Li₃FeN₂ (lithium iron nitride) [#53] (temperature: 300) was studied in ML-DFT-r2SCAN, where its mean lattice thermal conductivity with one isotope of each element at 300 K by the Boltzmann equation in r2SCAN equals 8 W/(m K).

La₂MgZnS₅ [#36] (T = 300 K) was studied in ML-DFT-r2SCAN, where its isotopically pure lattice thermal conductivity equals 2.3 W/(m K).

Cs₂WO₂S₂ [#62] (temperature: 300) was studied in ML-DFT-r2SCAN, where its mean lattice thermal conductivity with one isotope of each element at 300 K by the Boltzmann equation in r2SCAN equals 0.5 W/(m K).

Within ML-r2SCAN+U, TiTaMoO₆ [#163] (T = 300 K) is found to have an isotopically pure lattice thermal conductivity of 9 W/(m K).

Within ML-r2SCAN+U, NiCaN₃ [#2] (T = 300 K) is found to have an isotopically pure lattice thermal conductivity of 3 W/(m K).

K₂AgVSe₂S₂ [#43] (temperature: 300) was studied in ML-DFT-r2SCAN, where its mean lattice thermal conductivity with one isotope of each element at 300 K by the Boltzmann equation in r2SCAN equals 0.32 W/(m K).

Zr₂CdGeSe₆ [#69] was studied in ML-r2SCAN+rVV10, where its mean lattice thermal conductivity with one isotope of each element at 300 K by the Boltzmann equation in r2SCAN equals 1.2 W/(m K).

Cd4ZnGe2Te7 [P3m1] (at 300 K) was studied in ML-r2SCAN+rVV10, where its isotopically pure lattice thermal conductivity equals 1.1 W/(m K).

Within ML-r2SCAN+U, NaCo₂O₄ [#11] (T = 300 K) is found to have an isotopically pure lattice thermal conductivity of 19 W/(m K).

Cs₃LiSnO₄ [#14] (temperature: 300) was studied in ML-DFT-r2SCAN, where its mean lattice thermal conductivity with one isotope of each element at 300 K by the Boltzmann equation in r2SCAN equals 0.6 W/(m K).

Within ML-r2SCAN+U, BiCoO₄ [#13] (T = 300 K) is found to have an isotopically pure lattice thermal conductivity of 13 W/(m K).

Within ML-r2SCAN+U, ZnScAlO₄ [#6] (T = 300 K) is found to have an isotopically pure lattice thermal conductivity of 14 W/(m K).

SrTm₂ZnO₅ [#62] (T = 300 K) was studied in ML-DFT-r2SCAN, where its isotopically pure lattice thermal conductivity equals 4 W/(m K).

In₂Ga₂Te₂SeS₃ [#36] (T = 300 K) was studied in ML-r2SCAN+rVV10, where its isotopically pure lattice thermal conductivity equals 2.8 W/(m K).

Zr2VO6 [P42/mnm] was studied in ML-DFT-r2SCAN, where its mean lattice thermal conductivity with one isotope of each element at 300 K by the Boltzmann equation in r2SCAN equals 5 W/(m K).

Within ML-r2SCAN+rVV10, CrSiTe₃ (chromium silicon telluride) [#148] (T = 300 K) is found to have an isotopically pure lattice thermal conductivity of 11 W/(m K).

BSiSe3 [R-3] (temperature: 300) was studied in ML-r2SCAN+D4, where its mean lattice thermal conductivity with one isotope of each element at 300 K by the Boltzmann equation in r2SCAN equals 11 W/(m K).

half-Heusler ScRhTe was studied in ML-DFT-r2SCAN, where its mean lattice thermal conductivity with one isotope of each element at 300 K by the Boltzmann equation in r2SCAN equals 14 W/(m K).

Within ML-DFT-r2SCAN, SrAl2O4 [P63] is found to have a mean lattice thermal conductivity with one isotope of each element at 300 K by the Boltzmann equation in r2SCAN of 1.6 W/(m K).

Al2AsP [P-4m2] (at 300 K) was studied in ML-DFT-r2SCAN, where its isotopically pure lattice thermal conductivity equals 68 W/(m K).

CsLaMnTe₃ [#63] (T = 300 K) was studied in ML-r2SCAN+rVV10, where its isotopically pure lattice thermal conductivity equals 0.9 W/(m K).

PbSnTe₂ [#166] (T = 300 K) was studied in ML-r2SCAN+rVV10, where its isotopically pure lattice thermal conductivity equals 1.2 W/(m K).

Within ML-r2SCAN+rVV10, Lu₂Ge₃Se₆ [#160] (T = 300 K) is found to have an isotopically pure lattice thermal conductivity of 1.8 W/(m K).

Within ML-DFT-r2SCAN, Mg₂GaSbN₄ [#7] (temperature: 300) is found to have a mean lattice thermal conductivity with one isotope of each element at 300 K by the Boltzmann equation in r2SCAN of 55 W/(m K).